Q: What does ML-r²SCAN+rVV10 with HSE06 band edges give for a BaZrN2(001)/cubic copper(I) iodide (100) junction?
A: The ΔE_v (film relative to the substrate) is 0.51 eV.

Q: What does ML-r2SCAN give for LaYGaSn (space group Amm2)?
A: The bulk modulus is 63 GPa.